Neural-network predictions (not simulated directly).

With ML-r²SCAN and r²SCAN+rVV10, we obtain for IrTl$_4$KBr$_4$Cl$_3$ [Fdd2, No. 43] an optical index n of 2.19.
With ML-HSE06, on the structure from r²SCAN+U, of the electrons alone, at long wavelengths, we obtain for K2MoO4 [Fd-3m] an optical index n of 1.593.
Calculations on Te$_3$Pb$_5$W$_2$O$_{20}$ [Pm, No. 6] with ML-HSE06 yield an optical index n of 2.17.
Calculations on CoRb$_3$Cl$_5$ [I4/mcm, No. 140] with ML-r²SCAN+U+rVV10 and HSE06 yield an optical index n of 1.599.